LaBO3(11-1) [P2_1/m, No. 11], from the bulk band edges by ML-r²SCAN -> ionization energy 6.2 eV
P-6m2 NbN(10-10) on P41212 TeO2(100) by ML-r2SCAN+rVV10 with HSE06 band edges (remark: this method failed a lab check) -> n-type Schottky barrier height 2.7 eV